Task: estimate the ML-r²SCAN+rVV10 result for tetragonal Sr8P5Se in I-4.
Answer: elastic modulus c13 22 GPa

Q: What does ML-r²SCAN+rVV10 with HSE06 band edges give for an ε-ZnO2H2(001)/SiC(110) (F-43m) stack?
A: The CBM of ZnO2H2 relative to SiC is 0.37 eV.

Task: estimate the ML-r²SCAN+rVV10 result for Pa10TiZnBi7 in Amm2.
Answer: F_vib including zero-point energy at 200 K -23.5 meV per atom

Task: estimate the ML-r2SCAN result for NaAuF4 in P-1.
Answer: linear pressure coefficient of Eg -16 meV/GPa